Values estimated by a neural network for real and hypothetical materials (not calculations).

* AlN (0001) with a HfC overlayer: ML-r²SCAN interface energy 1.73 J/m²
* AlP (110) with a NbCr2 overlayer: ML-r²SCAN interface energy 0.91 J/m²
* ZnS (001) with a PdSn4 overlayer: ML-r²SCAN interface energy 0.71 J/m²
* 4H-SiC (000-1) with a Pt2Si overlayer: ML-r²SCAN interface energy 1.35 J/m²